| formula | space group | theory | remark | result |
|---|---|---|---|---|
| Ce5CO4 | I4/m | ML-r2SCAN | - | energy of formation -2.56 eV/atom |
| monoclinic Zn3Ni15Bi6As14 | Cm | ML-r2SCAN+rVV10 | - | estimated band gap 0.00 eV |
| PtGe2 on Si(110) | - | ML-r2SCAN with HSE06 band edges | this method failed a lab check | electron barrier 0.73 eV |
| triclinic Mg46N31H3 | P1 | ML-HSE06 | - | electronic permittivity 4.84 |